Machine-learning estimates for real and hypothetical materials (not simulated directly).

ScVO4(100)/ZrO2(110) (P4_2/mnm) heterostructure
functional: ML-r2SCAN+rVV10 with HSE06 band edges
valence band offset ΔEv (positive if lower in the substrate): -0.69 eV

Fm-3m RbI(110) on P21/m HfSe3(001)
functional: ML-r2SCAN+rVV10 with HSE06 band edges
valence band offset ΔEv (positive if lower in the substrate): -0.41 eV

Si2N2O(100)/GaF3(11-20) heterostructure
functional: ML-r2SCAN+rVV10 with HSE06 band edges
valence band offset ΔEv (positive if lower in the substrate): 3.72 eV

BaGeO3(001)/SrBi2O4(100) heterostructure, lattice match 2
functional: ML-r2SCAN+rVV10 with HSE06 band edges
valence band offset ΔEv (positive if lower in the substrate): -1.43 eV

ScNiSb(100)/NiF2(100) heterostructure
functional: ML-r2SCAN+rVV10 with HSE06 band edges
valence band offset ΔEv (positive if lower in the substrate): 3.92 eV

MgBr2(0001)/CuGaSe2(110) heterostructure
functional: ML-r2SCAN+rVV10 with HSE06 band edges
valence band offset ΔEv (positive if lower in the substrate): -2.31 eV

CdAs2O6(10-12)/cubic GaN(110) heterostructure
functional: ML-r2SCAN+rVV10 with HSE06 band edges
valence band offset ΔEv (positive if lower in the substrate): -1.91 eV

Sc2O3(110)/SnTe(100) heterostructure
functional: ML-r2SCAN+rVV10 with HSE06 band edges
valence band offset ΔEv (positive if lower in the substrate): -3.74 eV